Approximate values from a learned model for known or invented materials:

With ML-HSE06 + spin-orbit coupling, we obtain for Al₀.₈₇₅In₀.₁₂₅As/AlAs, strained to GaAs (110) (remark: this method failed a lab check) a valence band offset ΔEv (positive if lower in AlAs) of 0.2 eV. With ML-r2SCAN+rVV10 with HSE06 band edges, we obtain for a N(Te) center in NbAu₃Te₄ in P4̄3m, No. 215 (remark: further charges may be stable) an E(0/-) - E_VBM of 0.1 eV. Calculations on the α-In₂Se₃ monolayer (tetrahedral In down)/IrTe₂ interface with ML-r2SCAN+rVV10 with HSE06 band edges (remark: this method failed a lab check) yield a ΦBn of 1.0 eV. Calculations on CaSbAsO₆ in P3̄1c, No. 163 with ML-r²SCAN yield a high-frequency dielectric constant of 3.4.